| Crystal | Functional | Remark | Unrelaxed W$_{sep}$ [J m-2] |
|---|---|---|---|
| crystalline TiVN2 on amorphous ZrO2 | ML-DFT (r2SCAN) | a learned potential made the glass | 1.84 |